Approximate values from a learned model for known or invented materials

ML-r2SCAN+rVV10 run on Cs4MgBi2 (space group R-3m) (remark: without LO-TO splitting) finished: highest optical phonon frequency at Γ = 302 cm^-1
ML-DFT (r2SCAN) run on LaTa3O6 (space group Pban) (remark: without LO-TO splitting) finished: highest optical phonon frequency at Γ = 710 cm^-1
ML-PBEsol+U run on CuMoO4 (copper(II) molybdate) (space group P-1) (remark: without LO-TO splitting) finished: highest optical phonon frequency at Γ = 906 cm^-1
ML-DFT (r2SCAN) run on C22H32N2O11 (space group P1) (remark: without LO-TO splitting) finished: highest optical phonon frequency at Γ = 3319 cm^-1
ML-r2SCAN+U run on LaY7Ni4F32 (space group Cm) (remark: without LO-TO splitting) finished: highest optical phonon frequency at Γ = 558 cm^-1
ML-DFT (r2SCAN) run on LaScSe3 (space group Pnma) (remark: without LO-TO splitting) finished: highest optical phonon frequency at Γ = 275 cm^-1
ML-DFT (r2SCAN) run on Ca5Al2SiGe2O14 (space group C2/c) (remark: without LO-TO splitting) finished: highest optical phonon frequency at Γ = 939 cm^-1
ML-DFT (r2SCAN) run on TlGeAsTe3 (space group P21/m) (remark: without LO-TO splitting) finished: highest optical phonon frequency at Γ = 196 cm^-1
ML-DFT (r2SCAN) run on H12C11O5 (space group Pnma) (remark: without LO-TO splitting) finished: highest optical phonon frequency at Γ = 3347 cm^-1
ML-r2SCAN+U run on NiFe2SnO6 (space group P1) (remark: without LO-TO splitting) finished: highest optical phonon frequency at Γ = 665 cm^-1
ML-DFT (r2SCAN) run on Gd2MgOsO6 (space group P21/c) (remark: without LO-TO splitting) finished: highest optical phonon frequency at Γ = 695 cm^-1
ML-DFT (r2SCAN) run on Mg2Si5S12 (space group Cmme) (remark: without LO-TO splitting) finished: highest optical phonon frequency at Γ = 617 cm^-1
ML-DFT (r2SCAN) run on GaAsO4 (space group Ibam) (remark: without LO-TO splitting) finished: highest optical phonon frequency at Γ = 970 cm^-1
ML-DFT (r2SCAN) run on Y2Co3GaO8 (space group P-1) (remark: without LO-TO splitting) finished: highest optical phonon frequency at Γ = 663 cm^-1
ML-DFT (r2SCAN) run on Na6CdBr8 (space group Fm-3m) (remark: without LO-TO splitting) finished: highest optical phonon frequency at Γ = 194 cm^-1
ML-DFT (r2SCAN) run on Al3V5Zn2Au15 (space group Fmm2) (remark: without LO-TO splitting) finished: highest optical phonon frequency at Γ = 275 cm^-1
ML-DFT (r2SCAN) run on Ti4N3 (space group Cmmm) (remark: without LO-TO splitting) finished: highest optical phonon frequency at Γ = 639 cm^-1
ML-r2SCAN+rVV10 run on CdInAlTe2Se2 (space group P1) (remark: without LO-TO splitting) finished: highest optical phonon frequency at Γ = 347 cm^-1
ML-r2SCAN+rVV10 run on Ca3Ga3HfSe8 (space group R-3m) (remark: without LO-TO splitting) finished: highest optical phonon frequency at Γ = 250 cm^-1
ML-DFT (r2SCAN) run on Sc6V2Cu2Ni9Rh9 (space group R-3m) (remark: without LO-TO splitting) finished: highest optical phonon frequency at Γ = 322 cm^-1
ML-r2SCAN+rVV10 run on PdF2 (space group Immm) (remark: without LO-TO splitting) finished: highest optical phonon frequency at Γ = 478 cm^-1
ML-DFT (r2SCAN) run on C18H16N2O2 (space group P1) (remark: without LO-TO splitting) finished: highest optical phonon frequency at Γ = 3257 cm^-1
ML-r2SCAN+rVV10 run on MgHgZn2Te4 (space group I-42m) (remark: without LO-TO splitting) finished: highest optical phonon frequency at Γ = 267 cm^-1
ML-DFT (r2SCAN) run on ReBi3Sb9F25 (space group Pmmm) (remark: without LO-TO splitting) finished: highest optical phonon frequency at Γ = 519 cm^-1